Crystal; Symmetry; Functional; Hole polaron binding [meV]
Ga1 Ni1 S1 Se1; Cc; ML-r²SCAN; 15.8
MgTiO3; R3c; ML-r²SCAN; 315
silver vanadium oxide Ag2V4O11; C2/m; ML-r²SCAN; 209
As4 S3 Te3; R3m; ML-r²SCAN+rVV10 and r²SCAN; 13.7